# Estimates from a network trained on simulations for real and hypothetical materials

| compound | space group | case | functional | remark | (-/0) charge transition level below the CBM [eV] |
|---|---|---|---|---|---|
| Cu₂HgSiTe₄ | I4̄2m | Li dopant on a Hg site (Li_Hg) | ML-r2SCAN+rVV10 with HSE06 band edges | further charges may be stable | 0.81 |